Estimated by a model fitted to DFT

| Crystal | Functional | Remark | Work of separation W<sub>sep</sub> [J/m^2] |
|---|---|---|---|
| I4/m Ti4O5(100) on P4/mmm TaRu(101) | estimated r2SCAN+rVV10 | - | 3.16 |
| Xe(110) [Fm-3m] on BaSnO<sub>3</sub>(110) [Pm-3m] | estimated r2SCAN+rVV10 | - | 0.23 |
| CoPt(001) [P4/mmm] on LaBr<sub>3</sub>(10-10) [P6<sub>3</sub>/m] | estimated r2SCAN+rVV10 | this method failed a lab check: work of separation | 0.77 |
| P42/mnm ZnF2(100) on C2/c YNbO4(22-1) | estimated r2SCAN+rVV10 | - | 1.26 |
| MoP(10-10) [P-6m2] on MgTa<sub>2</sub>O<sub>6</sub>(100) [P4<sub>2</sub>/mnm] | estimated r2SCAN+rVV10 | this method failed a lab check: work of separation | 0.58 |
| P63/mmc Ti(0001) on R-3m NaInSe2(10-11) | estimated r2SCAN+rVV10 | this method failed a lab check: work of separation | 2.38 |
| Zr(0001) on PdSi(111) (MnP structure) | estimated r2SCAN+rVV10 | this method has passed no lab check, and failed one on pairs that react | 3.9 |
| W(110) [Im-3m] on SrCaSi(100) [Pnma] | estimated r2SCAN+rVV10 | this method failed a lab check: work of separation | 1.21 |
| I4/mmm HfH2(101) on P63mc CdS(10-10) | estimated r2SCAN+rVV10 | this method failed a lab check: work of separation | 1.05 |
| Fe<sub>3</sub>O<sub>4</sub>(110) [Fd-3m] on LaLuO<sub>3</sub>(001) [Pnma] | estimated r2SCAN+rVV10 | this method failed a lab check: work of separation | 2.41 |
| Cu<sub>3</sub>Au(111) [Pm-3m] on CaHBr(001) [P4/nmm] | estimated r2SCAN+rVV10 | this method failed a lab check: work of separation | 0.33 |
| TiSi(001) [Pnma] on ErSb(100) [Fm-3m] | estimated r2SCAN+rVV10 | - | 1.48 |
| Cmcm ScGe2(021) on Im-3m Mo(110) | estimated r2SCAN+rVV10 | - | 3.49 |
| La<sub>2</sub>BiO<sub>2</sub>(103) [I4/mmm] on TiSi<sub>2</sub>(001) [Fddd] | estimated r2SCAN+rVV10 | - | 1.6 |
| ZrTe(11-20) [P-6m2] on Ag<sub>2</sub>BaGeS<sub>4</sub>(100) [I-42m] | estimated r2SCAN+rVV10 | this method failed a lab check: work of separation | 0.91 |
| InBr(010) [Cmcm] on Ba<sub>2</sub>ZnBi<sub>2</sub>(010) [Ibam] | estimated r2SCAN+rVV10 | - | 0.53 |